Surrogate-model predictions

| formula | theory | remark | work of separation W$_{sep}$ [J/m²] |
|---|---|---|---|
| YGa$_{2}$ (10$\bar{1}$1)/Bi$_{2}$SiO$_{5}$ (110) interface | surrogate r²SCAN+rVV10 | this method failed a lab check: work of separation | 2.35 |
| Zr$_{5}$Te$_{6}$ (10$\bar{1}$0)/YPO$_{4}$ (100) interface | surrogate r²SCAN+rVV10 | this method failed a lab check: work of separation | 0.53 |
| Pm-3m VIr3(100) on Fm-3m Pt(111) | surrogate r²SCAN+rVV10 | - | 5.72 |
| Pm-3m ScPt3(100) on P63/mmc BaAgP(10-10) | surrogate r²SCAN+rVV10 | this method failed a lab check: work of separation | 2.25 |
| F-43m CdS(110) on F-43m LiZnN(110) | surrogate r²SCAN+rVV10 | - | 0.93 |
| TmIn$_{3}$ (110)/TlBiTe$_{2}$ (10$\bar{1}$4) interface | surrogate r²SCAN+rVV10 | this method failed a lab check: work of separation | 1.23 |
| GeF$_{2}$ (100)/BeO (10$\bar{1}$0) interface | surrogate r²SCAN+rVV10 | - | 0.54 |
| bixbyite-type Sc$_{2}$O$_{3}$ (110) with a K (110) overlayer | surrogate r²SCAN+rVV10 | this method failed a lab check: a work of adhesion's change between two substrates | 0.58 |
| Ir (111)/TmMg (100) interface | surrogate r²SCAN+rVV10 | - | 4.56 |
| TaN (10$\bar{1}$0) [P$\bar{6}$m2]/HfMo$_{2}$ (100) interface | surrogate r²SCAN+rVV10 | - | 3.4 |
| Tc (10$\bar{1}$1)/AlN (11$\bar{2}$0) interface | surrogate r²SCAN+rVV10 | this method failed a lab check: work of separation | 2.71 |
| YGe (010)/PtIn$_{2}$ (111) interface | surrogate r²SCAN+rVV10 | - | 1.85 |
| Pd$_{3}$Sn (111)/ilmenite-type CaSnO$_{3}$ (0001) interface | surrogate r²SCAN+rVV10 | this method failed a lab check: work of separation | 0.75 |
| YNi$_{2}$ (110)/Ta$_{3}$Al$_{2}$C (110) interface | surrogate r²SCAN+rVV10 | - | 4.45 |
| TaN-terminated TaN (0001) (ε-TaN type) with a Pt (111) overlayer | surrogate r²SCAN+rVV10 | this method has passed no lab check, and failed one on pairs that react | 2.58 |
| TiRe (100)/TiIr$_{3}$ (100) interface | surrogate r²SCAN+rVV10 | - | 5.68 |
| CuAl (001)/Cr (110) interface | surrogate r²SCAN+rVV10 | - | 3.33 |
| CuS (0001)/TiAl (001) interface | surrogate r²SCAN+rVV10 | - | 5.5 |
| Hf (10$\bar{1}$0)/HgF$_{2}$ (100) interface | surrogate r²SCAN+rVV10 | this method failed a lab check: work of separation | 5.82 |
| TiC (100)/Zr$_{2}$Ni (101) interface | surrogate r²SCAN+rVV10 | - | 2.8 |
| F-43m CdS(110) on P42/mnm ZnF2(110) | surrogate r²SCAN+rVV10 | - | 0.4 |
| SrMg$_{2}$Sb$_{2}$ (0001)/BaZrO$_{3}$ (110) interface | surrogate r²SCAN+rVV10 | - | 0.99 |
| BaF$_{2}$ (111)/rhombohedral GeTe (11$\bar{2}$0) interface | surrogate r²SCAN+rVV10 | - | 0.25 |
| TbHg (111)/LaPd$_{3}$ (111) interface | surrogate r²SCAN+rVV10 | - | 2.37 |
| RuB$_{2}$ (110)/cubic ZrO$_{2}$ (111) interface | surrogate r²SCAN+rVV10 | this method failed a lab check: work of separation | 1.3 |
| ZrMo$_{2}$ (111)/ZnSiO$_{3}$ (100) interface | surrogate r²SCAN+rVV10 | this method failed a lab check: work of separation | 3.44 |
| Ti$_{5}$Te$_{4}$ (110)/SnTe (100) interface | surrogate r²SCAN+rVV10 | this method failed a lab check: work of separation | 0.43 |
| Fe (100)/BaCu$_{2}$O$_{2}$ (001) interface | surrogate r²SCAN+rVV10 | this method failed a lab check: work of separation | 1.33 |
| Li$_{3}$P (10$\bar{1}$0)/BaF$_{2}$ (111) interface | surrogate r²SCAN+rVV10 | - | 0.77 |
| Fm-3m NaBr(100) on I-42m Cu2HgSiTe4(001) | surrogate r²SCAN+rVV10 | - | 0.31 |
| Cu$_{2}$HgSiTe$_{4}$ (110)/InAs (110) interface | surrogate r²SCAN+rVV10 | - | 0.69 |
| R-3m HgIn(10-14) on P-3m1 SrZn2P2(0001) | surrogate r²SCAN+rVV10 | this method failed a lab check: work of separation | 0.87 |